Cu2WO4 (P-1), Al_W center
functional: ML-DD-RSH-CAM
remark: further charges may be stable
(0/−) acceptor level above the valence band: 1.9 eV

Zr2AlSb7Pd3S17 (C2)
functional: ML-HSE
estimated energy band gap: 1.4 eV

SnGe7Te8 (R3m), S on Ge's site, in the growth that favours it most
functional: ML-r²SCAN+rVV10 with HSE06 band edges
remark: further charges may be stable
formation energy with the Fermi level at midgap: 0.8 eV

CaSr2PbF8 (R-3m), (10-14) surface
functional: ML-r²SCAN
ionization potential (IP): 6.9 eV

trigonal Sm2O2Se(01-11) on a cubic CdTe(110) substrate
functional: ML-r²SCAN+rVV10 with HSE06 band edges
remark: 4f levels left out
valence band lineup (Sm2O2Se measured from CdTe): -0.4 eV

VRh (Pmma), Rh and V on each other's sites, charge: 0
functional: ML-r²SCAN
energy cost of swapping two nearby atoms: 1.1 eV

Sr3Te2S (P-3m1), at 300 K
functional: ML-r²SCAN
isotope-pure lattice thermal conductivity (LTC): 4 W m-1 K-1

EuAtCl (Pnma)
functional: ML-HSE06 with spin-orbit coupling where it matters, averaged at 300 K, over all directions
average hole effective mass (HSE06): 34 m_0

amorphous Ge58Sn42 oxide
functional: ML-r²SCAN+rVV10
remark: a learned potential made the glass
modulus of elasticity: 77 GPa

amorphous Fe73P16B11
functional: ML-r²SCAN
remark: a learned potential made the glass; the modulus is about 15% above a fully relaxed glass's
modulus of elasticity: 158 GPa

amorphous Sb95Y5 oxynitride with 35% N
functional: ML-r²SCAN
remark: a learned potential made the glass
E_form: -1.2 eV per atom

Cd5TeS4 (I-4m2), Ce_Cd center, in the growth that favours it most
functional: ML-r²SCAN+rVV10 with HSE06 band edges
remark: further charges may be stable
formation energy with the Fermi level at midgap: 1.1 eV

Ga(010)/LaScO3(010)
functional: ML-r²SCAN+rVV10 with HSE06 band edges
electron Schottky barrier: 2.6 eV

ML h-BN in contact with Sb(0001)
functional: ML-r²SCAN+rVV10 with HSE06 band edges
remark: this method failed a lab check
electron Schottky barrier: 3.1 eV

tetragonal Pd4S(110)/trigonal Li2CeP2(0001) junction
functional: ML-r²SCAN+rVV10
remark: this method failed a lab check
interface separation energy: 2.3 J/m2

BaMgZnF6 (Imma)
functional: ML-r²SCAN
hole eff. mass: 3 m_0

largely disordered YPt electrode on amorphous HfO2
functional: ML-r²SCAN
remark: a learned potential made the glass
unrelaxed work of separation: 3.7 J/m2

Cs18CrAs14O4I10 (P1)
functional: ML-r²SCAN+rVV10
enthalpy of formation: -1.2 eV per atom

Sc3Si5 on c-BN(110)
functional: ML-r²SCAN with HSE06 band edges
remark: this method failed a lab check
electron Schottky barrier: 2.7 eV

RbCs2Ga3F12 (Fddd)
functional: ML-r²SCAN
hole eff. mass: 18 m_0

Zn5Cu7 (C2/m)
functional: ML-r²SCAN
estimated energy band gap: 0.0 eV

CuAs3 (R-3m), (0001) surface
functional: ML-r²SCAN
r²SCAN adsorption energy of H: 0.2 eV

junction between β-(AlxIn1−x)2O3 (x = 0.75) and β-Al1.25In0.5Ga0.25O3 on a (010) β-AlIn0.5Ga0.5O3 substrate
functional: an ML model of a dielectric-dependent hybrid+SOC
remark: this method failed a lab check
valence band lineup (β-Al1.5In0.5O3 measured from β-Al1.25In0.5Ga0.25O3): -0.1 eV

Na2MoF8 (I4/mmm), Na vacancy
functional: ML-HSE
remark: further charges may be stable
(0/−) acceptor level above the valence band: 1.3 eV

(301)-oriented aluminium phosphate surface (Imma), from the bulk band edges
functional: ML-r²SCAN
ionization potential (IP): 8.6 eV

amorphous As52Se45Ag3
functional: ML-r²SCAN
remark: a learned potential made the glass
static relative permittivity ε_r: 14

amorphous Ga46C22Fe22H10 (ρ = 2.580 g/cm³)
functional: ML-r²SCAN
remark: a learned potential made the glass
static relative permittivity ε_r: 17

Si(111)–PdSn4 interface
functional: ML-r²SCAN
interfacial energy: 0.6 J/m2

Na5Nd4Au(BO3)6 (Cm)
functional: ML-r²SCAN
remark: 4f levels left out
estimated energy band gap: 3.6 eV

LaScHf2N4 (Imma)
functional: ML-r²SCAN
incompressibility: 214 GPa

KNaS (P4/nmm), at 300 K
functional: ML-r²SCAN
isotope-pure lattice thermal conductivity (LTC): 2.5 W m-1 K-1

Fe3AgAu4Se8 (R3m)
functional: ML-r²SCAN
remark: without LO-TO splitting
highest Γ-point phonon frequency: 266 cm⁻¹